{"formula": "Y3MoO6(BO3)", "sg": "P63", "case": "at T = 300 K", "xc": "ML-r²SCAN", "c-axis lattice thermal conductivity [W m-1 K-1]": 2.8}